Zr3N4 [I-43d, #220], niobium dopant on a zirconium site by ML-HSE06 (remark: further charges may be stable) → (0/+1) defect level above the top of the valence band 1.58 eV
amorphous As22Si10Se43Te25 by ML-r2SCAN+D3 (remark: a learned potential made the glass) → ΔE_f -0.07 eV atom⁻¹
Sr6Te2SeS3 [P1] by ML-r2SCAN → ε_s 11.2
C12H21SO [P21, #4] by ML-r2SCAN+rVV10 → hole effective mass m_p* 11.9 m_0
CaAu2In [P-3] by ML-PBEsol with spin–orbit coupling → room-temperature resistivity 28.8 uOhm cm
S51Sb25Te24 glass by an ML model of a learned potential → density 4.44 g/cm3
CoTi(AsO4)2 [P-1, #2] by ML-HSE06 → estimated bandgap 3.40 eV
Ca3Au4Ga4(001) slab [Immm, #71] by ML-r2SCAN+rVV10 → vacuum work function 3.48 eV
Ag2GeS3 [Cmc21], Al on Ge's site by ML-HSE06 (remark: further charges may be stable) → acceptor ionization energy (−1/0) 0.16 eV
In0.1875Al0.125Ga0.6875As0.5P0.5/In0.3125Ga0.6875As0.8125P0.1875 on GaAs(001) by ML-HSE06 with spin–orbit coupling (remark: this method failed a lab check) → conduction band offset E_c(In0.3125Ga0.6875As0.8125P0.1875) − E_c(In0.1875Al0.125Ga0.6875As0.5P0.5) -0.40 eV
Ba5Ga5Sn(11-20) slab [P-6m2, #187] by an ML model of the study of adsorption in HSE06 (starting from r2SCAN+rVV10's structures) → hydrogen adsorption energy calculated with the HSE06 hybrid functional -0.38 eV
1L palladium diselenide on a zirconium silicon telluride electrode by ML-r2SCAN+rVV10 → unrelaxed interfacial cleavage energy 0.29 J/m^2
RbPd2Sn2(001) slab [C2/m, #12] by ML-r2SCAN → vacuum work function 1.69 eV
TlScRb2Cl6 [R-3, #148] by ML-r2SCAN+rVV10 → hole effective mass m_p* 1.44 m_0
cubic aluminum arsenide (110) with a monoclinic Cu2SiS3 (010) overlayer by ML-r2SCAN+rVV10 with HSE06 band edges → valence band offset E_v(Cu2SiS3) − E_v(AlAs) 0.10 eV
HgMg2S3 [Cmc21, #36] by ML-HSE06 → ε_∞ 4.59